Neither calculated nor measured, every value below is a machine-learned model's estimate of what the named method would find. Some random noise has been added.

Entry for interstitial vanadium adjacent to an extra B atom between lattice sites in cuprite Cu2O (remark: all defects neutral): surrogate HSE06 binding energy = about 1.3 eV.
The interface segregation energy (lowest-energy interface site minus semiconductor bulk site) that surrogate r2SCAN assigns to a single O interstitial at the interface that Si(110) forms with RuO2 (remark: an idealized interface) is about -1.18 eV.
If surrogate HSE06 is used for substitutional Br on the O site directly beside Pt substituting for Sr in SrTiO3 (I4/mcm), the resulting neutral-pair binding energy (positive when the pair is more stable than its separate neutral parts) is about 1.8 eV.
Question: For the Pd_i defect at the plane of contact between PdGe and Ge(111) (remark: an idealized interface), what is the segregation energy (best interface site versus semiconductor bulk, negative values favour pile-up) in surrogate r2SCAN? Answer: -1.6 eV.
The surrogate r2SCAN+rVV10 work of separation (relaxed separated slabs minus the joined interface, per unit area, with the impurity on its preferred side) for an overlayer of NiAl(110) on Ti-ended TiB2(0001) (aluminium diboride structure) with 8.0e14 atoms/cm² of B at the buried interface (remark: this method has passed no lab check, and failed one on pairs that react) is 4.1 J/m2.
Our surrogate r2SCAN estimate of the interfacial segregation energy (energy at the preferred interface site, taking the semiconductor interior as zero) for the Zn interstitial at the interface between TiNi2Ga and Si(111) (remark: an idealized interface) is -1.2 eV.
Based on surrogate r2SCAN+rVV10, the work of separation for the interface between Na(110) and polar orthorhombic hafnia-type ZrO2(210) containing O at a coverage of 1/3 ML (remark: this method failed a lab check: a work of adhesion's change between two substrates) is estimated at about 1.53 J/m2.
For the Pd(111)/HfO2(111) (baddeleyite structure) boundary decorated with B at 7.2 atoms per nm² (remark: this method failed a lab check: a work of adhesion's change between two substrates), the relaxed adhesion energy (work per area to split the interface, minimized over which surface keeps the impurity) at the surrogate r2SCAN+rVV10 level of theory is 1.1 J/m².
In the case of interstitial Ag at the plane of contact between Tl and Si(001) (remark: an idealized interface), the interfacial segregation energy (energy at the preferred interface site, taking the semiconductor interior as zero) from surrogate r2SCAN is -2.1 eV.
